Approximate values: calculated results with some random noise added.

At the approximate DFT-r2SCAN level, the (+2/+1) charge transition level above the VBM for C on B's site next to C on B's site in h-BN (P63/mmc) is about 0.98 eV.
With exchange and correlation described by approximate DFT-r2SCAN, the (0/−2) charge transition level above the VBM for beryllium incorporated on the gallium sublattice complexed with the gallium vacancy in beta-Ga2O3 (remark: Be_Ga–v_Ga(0) can rearrange into a lower defect; Be_Ga–v_Ga can rearrange into a lower defect) is about 0.72 eV.
The short answer is that the approximate DFT-HSE06 (+2/+1) charge transition level above the VBM for gallium incorporated on the indium sublattice complexed with titanium incorporated on the indium sublattice in cubic In2O3 is 0.55 eV.
Evaluating the (−1/−3) charge transition level above the VBM for Al on Hf's site next to Si on Hf's site in monoclinic HfO2 (P21/c) (remark: some electrons of Al_Hf–Si_Hf(-3) may be the host's own) with approximate PBE0 gives about 5.67 eV.
Using approximate DFT-r2SCAN, we find that the (+1/0) charge transition level above the VBM for Sc on Al's site next to interstitial N in wurtzite AlN (P63mc) is about 1.85 eV.
For carbon incorporated on the nitrogen sublattice complexed with calcium incorporated on the gallium sublattice in wurtzite GaN, the (−1/−2) charge transition level above the VBM at the approximate DFT-HSE06 level of theory is 2.00 eV.
The approximate DFT-r2SCAN data give the (+2/+1) charge transition level above the VBM for silver incorporated on the zinc sublattice complexed with the oxygen vacancy in wurtzite ZnO as about -0.34 eV.
Approximate DFT-r2SCAN puts the (0/−1) charge transition level above the VBM for yttrium incorporated on the aluminum sublattice complexed with the oxygen vacancy in α-Al2O3 (R-3c) at about 6.22 eV.
According to approximate DFT-HSE06, the (+1/0) charge transition level above the VBM for aluminum incorporated on the titanium sublattice complexed with magnesium incorporated on the titanium sublattice in rutile TiO2 (P4_2/mnm) (remark: sensitive to the host's soft mode; the host may rearrange around Al_Ti–Mg_Ti(+1)) equals about 0.01 eV.
The table lists the approximate PBE0 (−1/−3) charge transition level above the VBM for the beryllium vacancy complexed with an interstitial hydrogen atom in bromellite (BeO) as 8.24 eV.
For chlorine incorporated on the oxygen sublattice in Cu2O (Pn-3m) (remark: the host may rearrange around Cl_O(-1)), the approximate DFT-r2SCAN (+1/−1) charge transition level above the VBM is 0.5 eV.
The approximate DFT-r2SCAN result for the (+1/0) charge transition level above the VBM of the aluminum vacancy complexed with an interstitial hydrogen atom in alpha-Al2O3 (R-3c) (remark: the host may rearrange around v_Al–H_i(+1)) is 0.5 eV.
For the (+1/0) charge transition level above the VBM for magnesium incorporated on the indium sublattice complexed with tin incorporated on the indium sublattice in c-In2O3, the approximate PBE0 value is about 1.16 eV.
The (+2/0) charge transition level above the VBM that approximate DFT-r2SCAN assigns to nitrogen incorporated on the oxygen sublattice complexed with silicon incorporated on the lanthanum sublattice in A-type La2O3 is about 1.57 eV.
Next is carbon incorporated on the oxygen sublattice complexed with magnesium incorporated on the zirconium sublattice in monoclinic ZrO2, where approximate DFT-r2SCAN puts the (0/−2) charge transition level above the VBM at 2.7 eV.
With the approximate DFT-r2SCAN functional, the (+1/0) charge transition level above the VBM for N on O's site next to Si on Y's site in cubic Y2O3 (Ia-3) works out to 1.97 eV.
Approximate DFT-HSE06 (+2/0) charge transition level above the VBM for a silicon-on-carbon antisite complexed with an interstitial oxygen atom in 4H-SiC: about 1.72 eV.
We report the approximate DFT-r2SCAN (+2/0) charge transition level above the VBM for the fluorine vacancy complexed with an interstitial hydrogen atom in alpha-CaF2 (remark: the atom fills the vacancy) as about 3.3 eV.
